In the case of barium nitride (Ba3N2), the room-temperature ML-estimated high-frequency dielectric constant is 8.4.

In the case of RbAlSe2, the room-temperature ML-estimated high-frequency dielectric constant is 3.94.

In the case of Mg0.78Fe0.22O, the room-temperature ML-estimated high-frequency dielectric constant is 3.04.